Surrogate-model predictions

Crystal & Functional & Interfacial work of separation [J/m²] \\
\hline
tetragonal Cu$_{2}$WS$_{4}$ (001)/perovskite YScO$_{3}$ (100) interface & ML-r²SCAN+rVV10 & 0.3 \\